# Properties predicted by machine learning for real and hypothetical materials (not first-principles results)

According to ML-r2SCAN+rVV10, a (0001) slab of YCu3Sb2Te9Pb3 (P-3m1) (from the bulk band edges) has an ionisation energy of 5.15 eV.
At the ML-r2SCAN+rVV10 with HSE06 band edges level, a HfN(100) contact to 1L SnS2 (remark: this method failed a lab check) shows an electron Schottky barrier of 0.20 eV.
According to ML-r2SCAN, Mg3Al2Zn4 (C2/m) has an E_form of -0.05 eV per atom.
At the ML model of a learned potential level, amorphous Si0.92Ti0.08Ox shows a mass per unit volume of 2.20 g/cm³.
According to ML-r2SCAN with HSE06 band edges, N on the S site in FePS (P21/c) (remark: further charges may be stable) has an ε(0/−) − E_v of 0.82 eV.
According to ML-HSE06 + SOC, In0.8125Ga0.1875As0.625P0.375/Al0.5625Ga0.4375As0.5625P0.4375 on InAs(001) (remark: this method failed a lab check) has a band offset CBM(Al0.5625Ga0.4375As0.5625P0.4375) − CBM(In0.8125Ga0.1875As0.625P0.375) of 0.46 eV.
According to ML-r2SCAN, Y2Ag8Ir (C2/m) has an E_form of -0.17 eV per atom.
According to ML-HSE06 + SOC, In0.25Ga0.75As0.375P0.625/GaAs on InP(001) (remark: this method failed a lab check) has a band offset VBM(In0.25Ga0.75As0.375P0.625) − VBM(GaAs) of -0.20 eV.
At the ML-r2SCAN with HSE06 band edges level, the TiRu/Ge(110) contact (remark: this method failed a lab check) shows an electron Schottky barrier of 0.48 eV.
At the ML-r2SCAN with HSE06's shift level, amorphous Hf-Nb-Si-Al-O (cation ratio Hf:Nb:Si:Al = 58:21:15:6) (remark: a learned potential made the glass; this method failed a lab check) shows an estimated Tauc band gap of 4.47 eV.
At the ML-r2SCAN level, Ca9TiGa5Ni7 (C2/m) shows a bulk modulus K of 49.3 GPa.
At the ML-DD-RSH-CAM level, Hf on the In site in Ag2InYSe4 (I-4) (remark: further charges may be stable) shows an ε(+/0) − E_v of 2.22 eV.
According to ML-r2SCAN, amorphous Fe38B42Co20 (remark: a learned potential made the glass) has a density (d) of 7.11 g/cm³.
According to ML-r2SCAN+rVV10, a (100) slab of In8AlP9 (I-4m2) has an ionisation energy of 5.46 eV.
At the ML-r2SCAN level, amorphous Si67La33 oxynitride with 17% N (remark: a learned potential made the glass) shows a ΔE_form of -2.86 eV per atom.
According to ML-r2SCAN+rVV10 with HSE06 band edges, cubic GaP(110) with an orthorhombic Sc2Se3(001) overlayer has a band offset VBM(Sc2Se3) − VBM(GaP) of -0.14 eV.